Predictions of a model fitted to DFT for known or invented materials (not calculations)

When Co5VTa4 (P4/mmm, tetragonal) is calculated with ML-r²SCAN, the bulk modulus is 215 GPa.